Surrogate-model predictions

According to estimated r2SCAN, interstitially diffusing Co in charge state +3 in SiC (3C) has a long-range migration barrier of 3.46 eV.